Within ML-r2SCAN with hybrid band edges, B$_2$O$_3$ in contact with Si (remark: a learned potential made the glass; this method failed a lab check) is found to have a CBO (B$_2$O$_3$ relative to Si) of 3.7 eV.

amorphous Zn0.8Hf0.2O1.2 on 4H-SiC was studied in ML-r2SCAN with hybrid band edges (remark: a learned potential made the glass; this method failed a lab check), where its CBO (Zn$_{0.8}$Hf$_{0.2}$O$_{1.2}$ relative to 4H-SiC) equals -1.2 eV.

Within ML-r2SCAN with hybrid band edges, Zr$_{0.9}$In$_{0.1}$O$_{1.95}$ in contact with GaN (remark: a learned potential made the glass; this method failed a lab check) is found to have a CBO (Zr$_{0.9}$In$_{0.1}$O$_{1.95}$ relative to GaN) of 1.0 eV.

Within ML-r2SCAN with hybrid band edges, Ta$_{0.8}$Nb$_{0.2}$O$_{1.52}$N$_{0.65}$ in contact with 3C-SiC (remark: a learned potential made the glass; this method failed a lab check) is found to have a CBO (Ta$_{0.8}$Nb$_{0.2}$O$_{1.52}$N$_{0.65}$ relative to 3C-SiC) of 0.6 eV.

amorphous Al1O0.6N0.6 on monolayer MoSe2 was studied in ML-r2SCAN with hybrid band edges (remark: a learned potential made the glass; this method failed a lab check), where its CBO (Al$_1$O$_{0.6}$N$_{0.6}$ relative to MoSe$_2$) equals 1.4 eV.

Within ML-r2SCAN with hybrid band edges, amorphous Al0.8Si0.2O1.6 on Si3Ge (remark: a learned potential made the glass; this method failed a lab check) is found to have a CBO (Al$_{0.8}$Si$_{0.2}$O$_{1.6}$ relative to Si$_3$Ge) of 2.1 eV.

Within ML-r2SCAN with hybrid band edges, Si$_{0.7}$Al$_{0.3}$O$_{1.59}$N$_{0.18}$ in contact with Ge (remark: a learned potential made the glass; this method failed a lab check) is found to have a CBO (Si$_{0.7}$Al$_{0.3}$O$_{1.59}$N$_{0.18}$ relative to Ge) of 4.0 eV.

P$_{0.9}$Ta$_{0.1}$O$_{2.5}$ in contact with Si was studied in ML-r2SCAN with hybrid band edges (remark: a learned potential made the glass; this method failed a lab check), where its CBO (P$_{0.9}$Ta$_{0.1}$O$_{2.5}$ relative to Si) equals 3.4 eV.

Within ML-r2SCAN with hybrid band edges, Al$_{0.8}$Zr$_{0.2}$O$_{1.6}$ in contact with 4H-SiC (remark: a learned potential made the glass; this method failed a lab check) is found to have a CBO (Al$_{0.8}$Zr$_{0.2}$O$_{1.6}$ relative to 4H-SiC) of 1.1 eV.

Within ML-r2SCAN with hybrid band edges, Zr$_{0.9}$Ga$_{0.1}$O$_{1.19}$N$_{0.51}$ in contact with GaN (remark: a learned potential made the glass; this method failed a lab check) is found to have a CBO (Zr$_{0.9}$Ga$_{0.1}$O$_{1.19}$N$_{0.51}$ relative to GaN) of 0.7 eV.

Within ML-r2SCAN with hybrid band edges, amorphous Al0.9Hf0.1O1.55 on Si (remark: a learned potential made the glass; this method failed a lab check) is found to have a CBO (Al$_{0.9}$Hf$_{0.1}$O$_{1.55}$ relative to Si) of 1.6 eV.

Within ML-r2SCAN with hybrid band edges, Si$_{0.7}$La$_{0.3}$O$_{1.85}$ in contact with 4H-SiC (remark: a learned potential made the glass; this method failed a lab check) is found to have a CBO (Si$_{0.7}$La$_{0.3}$O$_{1.85}$ relative to 4H-SiC) of 2.3 eV.